formula	symmetry	functional	effective mass of holes [m_0]
La₂SnO₅	P2₁/c	ML-r2SCAN+rVV10	4.9
Li10La3B3Se10S	P1	ML-r2SCAN+rVV10	2.66
MgAgAs	I-4c2	ML-DFT-r2SCAN	0.312
Hf3ZrSc4Ag4S16	C2/c	ML-DFT-r2SCAN	0.79
AlPSe₂S₂	C2	ML-r2SCAN+rVV10	1.03
La₆Sn₃Te₄Se₈	C2/c	ML-r2SCAN+rVV10	0.73
S₁₉H₁₃IN₂O₂	P2₁	ML-r2SCAN+rVV10	9.4
Eu₂Te₃O₁₂	C2/c	ML-DFT-r2SCAN	9.1
BaTlF3	Fm-3m	ML-DFT-r2SCAN	1.82
MgB₈O₁₁(OH)₄	P2₁	ML-DFT-r2SCAN	11.9
BaIn₂O₄	Pnma	ML-DFT-r2SCAN	4.2
Cr₄Ge₂O₉Cl₂	P321	ML-r2SCAN+U	11.6